These calculated values have been blurred a little, so none is exact

approximate HSE06 run on polar orthorhombic HfO2, Al on the Hf sublattice as a nearest neighbour of one Ta atom in place of a host Hf atom finished: stabilization energy of the pair in Al_Hf(-1) + Ta_Hf(-1) → Al_Hf–Ta_Hf(-2) = -0.29 eV
approximate HSE06 run on Hf0.5Zr0.5O2 in hafnia's polar orthorhombic form, with Hf and Zr in alternate (001) planes, Sr_Hf-W_Hf pair finished: association energy for Sr_Hf(-2) + W_Hf(+1) → Sr_Hf–W_Hf(-1) = 0.31 eV
approximate HSE06 run on β-Ga2O3, Be_Ga-Ga_i pair (remark: Be_Ga–Ga_i(+2) has rearranged away from the named sites) finished: binding energy (positive if they attract) (Be_Ga(-1) + Ga_i(+3) → Be_Ga–Ga_i(+2)) = 2.84 eV
approximate HSE06 run on wurtzite GaN [P63mc], B at a Ga site next to a Ga vacancy (remark: B_Ga–v_Ga(+2) can rearrange into a lower defect; the host may rearrange around B_Ga–v_Ga(+2); B_Ga–v_Ga can rearrange into a lower defect) finished: binding energy (Fermi level at the valence band's top) = 0.49 eV
approximate HSE06 run on 4H-SiC [P63mc], Cl_C-P_C complex finished: transition level for +3/+2 relative to the VBM = 2.01 eV
approximate HSE06 run on w-AlN, complex of substitutional Ca on the Al site and the H_i defect at nearest-neighbour separation finished: binding energy evaluated at mid-gap = 1.78 eV
approximate HSE06 run on α-SnO [P4/nmm], 1NN complex of substitutional Y on the Sn site with Y at a site normally held by Sn finished: binding energy (positive if they attract) (between neutral defects) = 0.57 eV
approximate r2SCAN run on MgO, +5 state of Sb_int, rock-salt (remark: 1 of the search's elastic bands or relaxations gave no result, which could hide a lower path; In r2SCAN another form that isn't compact lies up to 0.5 eV below the one that the barrier counts from) finished: kinetic barrier to long-range diffusion (in all three dimensions) = 3.94 eV
approximate HSE06 run on corundum (Al2O3), Mg-on-Al substitution immediately neighbouring Mg substituting for Al finished: ε(+1/0) above the valence band maximum = 0.12 eV
approximate HSE06 run on bulk hexagonal BN, Fe atom at an interstitial site in the +1 charge state, unpaired electrons: 3 finished: kinetic barrier to long-range diffusion (within the (0 0 1) plane) = 0.89 eV
approximate HSE06 run on cubic diamond (C), B substituting for C next to substitutional S on the C sublattice finished: binding energy at E_F = mid-gap = 3.05 eV
approximate HSE06 run on zinc-blende GaAs [F-43m], nearest-neighbour pair of the Zn_Ga substitutional defect and Cu at a site normally held by Ga finished: neutral-state association energy = 0.68 eV
approximate HSE06 run on hafnon (HfSiO4), substitutional Ti on the Hf site as a nearest neighbour of the Si_Hf substitutional defect finished: 0/-1 level below the conduction band minimum = 3.66 eV
approximate HSE06 run on bixbyite In2O3, N on the O site paired with Si on the In site (remark: N_O–Si_In(+5) has rearranged away from the named sites; N_O–Si_In(+5) may not be converged; the host may rearrange around N_O–Si_In(+5)) finished: energy released by the reaction N_O(+4) + Si_In(+1) → N_O–Si_In(+5) = -0.03 eV
approximate r2SCAN run on CdTe, mobile interstitial Ca with charge +2, zinc-blende finished: migration barrier (in all three dimensions) = 1.37 eV
approximate HSE06 run on wurtzite ZnO, N_O substitutional defect immediately neighbouring a vacant Zn site (remark: N_O–v_Zn can rearrange into a lower defect) finished: thermodynamic +1/-2 level above the valence band = 1.62 eV